ML estimates for materials that may not exist (not first-principles results):

We ran ML-DFT-r2SCAN on a HfGe2 contact to InAlAs2(110) and found that its areal energy density of the interface is 0.62 J/m². When a RhSn2 contact to InP(100) is calculated with ML-DFT-r2SCAN, the areal energy density of the interface is 0.84 J/m². When a Pt3Pb contact to GaN(000-1) is calculated with ML-DFT-r2SCAN, the areal energy density of the interface is 0.41 J/m². We ran ML-DFT-r2SCAN on CaBi2 on c-BN(110) and found that its areal energy density of the interface is 2.82 J/m². We ran ML-DFT-r2SCAN on a MoNi4 contact to GaN(10-10) and found that its areal energy density of the interface is 2.07 J/m². We ran ML-DFT-r2SCAN on a VRh3 contact to 6H-SiC(0001) and found that its areal energy density of the interface is 0.52 J/m². When a Ti3Ir contact to InGaAs2(001) is calculated with ML-DFT-r2SCAN, the areal energy density of the interface is -0.04 J/m². We ran ML-DFT-r2SCAN on ZrIr2 on Ge(001) and found that its areal energy density of the interface is 0.69 J/m². When a Ni2Si contact to Cd2SeTe(110) is calculated with ML-DFT-r2SCAN, the areal energy density of the interface is 1.47 J/m². We ran ML-DFT-r2SCAN on Mg2Au on InAlAs2(001) and found that its areal energy density of the interface is 0.38 J/m². When Ti3Ir on ZnO(0001) is calculated with ML-DFT-r2SCAN, the areal energy density of the interface is -4.45 J/m². When a ZrIr2 contact to AlGaSb2(001) is calculated with ML-DFT-r2SCAN, the areal energy density of the interface is 0.73 J/m².